La2Ga8CuAu (P2_1/m), (20-1)-oriented surface by ML-RPBE -> E_ads(H) from RPBE -0.1 eV
NiPdPt6 (P4/mmm), (110) surface by ML-RPBE -> E_ads(O) from RPBE 1.1 eV
ZrMnSi (Pnma), (010)-oriented surface by ML-BEEF-vdW, on RPBE's structures -> ΔE_CO* (BEEF-vdW) -2.2 eV
TiTaB4 (I-4m2), (100) surface by ML-BEEF-vdW, on RPBE's structures -> ΔE_ads of O* (DFT, BEEF-vdW) -1.9 eV
Ag3Pd3GaO8 (C2/m), (201)-oriented surface by ML-BEEF-vdW, on RPBE's structures -> ΔE_OH* (BEEF-vdW) 0.6 eV
SnAs3 (R-3m), (0001)-oriented surface by ML-RPBE -> RPBE-calculated adsorption energy E_ads for CO 0.0 eV
InAlOCl (Pmmn), (102)-oriented surface by ML-RPBE -> E_ads(Cl) from RPBE -1.0 eV
ZrZnAl2 (P4/mmm), (100)-oriented surface by ML-BEEF-vdW, on RPBE's structures -> ΔE_ads of N* (DFT, BEEF-vdW) -1.4 eV
TaFePt6 (P4/mmm), (201)-oriented surface by an ML model of the study of adsorption in HSE06+D4 (starting from r2SCAN's structures) -> adsorption energy of hydrogen from HSE06 with the D4 dispersion correction -0.8 eV
In2Ta5Mo2N6 (R3m), (0001)-oriented surface by ML-RPBE -> E_ads(H) from RPBE 0.1 eV
Ti2AlC (Pm), (103)-oriented surface by an ML model of the study of adsorption in HSE06 (starting from r2SCAN's structures) -> adsorption energy E_ads of OH calculated with the HSE06 hybrid functional -2.1 eV
Mg2Cr2In2Ni2B7 (P63/mmc), (0001) surface by an ML model of the study of adsorption in HSE06+D4 (starting from r2SCAN's structures) -> adsorption energy of oxygen from HSE06 with the D4 dispersion correction 0.2 eV
Sc2ThS5 (Pnma), (011) surface by ML-RPBE -> E_ads(S) from RPBE 0.1 eV
Fe3In2 (R-3m), (01-15)-oriented surface by an ML model of the study of adsorption in HSE06+D4 (starting from r2SCAN's structures) -> adsorption energy of hydrogen from HSE06 with the D4 dispersion correction -0.7 eV
Cs2PtIr2Te6 (P-31m), (11-20)-oriented surface by an ML model of the study of adsorption in HSE06+D4 (starting from r2SCAN's structures) -> adsorption energy of oxygen from HSE06 with the D4 dispersion correction 1.2 eV
Mo5Os4Co15 (C2/m), (001) surface by ML-DFT (r2SCAN) -> F adsorption energy (r2SCAN) -1.1 eV
SrCd2IrRuO8 (Pnma), (102)-oriented surface by an ML model of the study of adsorption in HSE06 (starting from r2SCAN's structures) -> HSE06 adsorption energy of O 2.3 eV
Zr3AlN2 (P6_3/mmc), (10-10)-oriented surface by ML-DFT (r2SCAN) -> H adsorption energy (r2SCAN) -0.9 eV
Y2SnTe (C2/c), (001) surface by ML-RPBE -> RPBE-calculated adsorption energy E_ads for CH3 0.9 eV
Y3In4Si4 (Immm), (114)-oriented surface by ML-RPBE -> E_ads(C) from RPBE 2.9 eV
Sr2Rh3Sc (R-3m), (0001)-oriented surface by ML-RPBE -> RPBE-calculated adsorption energy E_ads for CO -2.6 eV
Sr3PtIn (C2/m), (10-3)-oriented surface by ML-RPBE -> E_ads(O) from RPBE -1.9 eV
Pd2PtCu (Cmmm), (131)-oriented surface by ML-DFT (r2SCAN) -> F adsorption energy (r2SCAN) 0.1 eV
Sc2(TeO3)3 (Pnma), (100)-oriented surface by ML-RPBE -> E_ads(S) from RPBE 1.0 eV